Estimated by a model fitted to DFT

Q: What does ML-estimated HSE06 give for a complex of one Te atom in place of a host As atom and substitutional F on the As site at nearest-neighbour separation in zinc-blende GaAs in F-43m (remark: shallow levels aren't counted)?
A: The transition level above valence band (+1/-1) is 1.03 eV.

Q: What does ML-estimated HSE06 give for In at a site normally held by Ga and a single La atom replacing Ga side by side in beta-Ga2O3 in C2/m (remark: shallow levels aren't counted)?
A: The ε(+1/0) referenced to the valence band edge is 0.57 eV.

Task: estimate the estimated HSE06 result for a Cr_i interstitial beside Ti in place of one Si atom in 4H-SiC in P63mc (remark: shallow levels aren't counted).
Answer: transition level above valence band (+2/+1) 0.95 eV

Q: What does estimated HSE06 give for carbon in place of one silicon atom next to cadmium on the silicon site in zircon, ZrSiO4 (remark: shallow levels aren't counted)?
A: The ε(+1/0) − E_V is 0.81 eV.

Q: What does estimated HSE06 give for the C_O substitutional defect next to As occupying one O site in ceria (CeO2) (remark: shallow levels aren't counted)?
A: The thermodynamic -1/-3 level above the valence band is 3.38 eV.

Task: estimate the surrogate HSE06 result for Sb on Si's site next to interstitial vanadium (V, which isn't a vacancy) in diamond cubic Si in Fd-3m (remark: shallow levels aren't counted).
Answer: (0/+1) charge transition level above the VBM 0.95 eV

Task: estimate the surrogate HSE06 result for a complex of one P atom in place of a host O atom and substitutional Ag on the Si site at nearest-neighbour separation in α-quartz SiO2 in P3221 (remark: shallow levels aren't counted).
Answer: thermodynamic charge transition level (-2/-3) from the valence band 5.89 eV

Q: What does surrogate HSE06 give for K on In's site next to Zr on In's site in bixbyite In2O3 (remark: shallow levels aren't counted)?
A: The thermodynamic 0/-1 level above the valence band is 0.73 eV.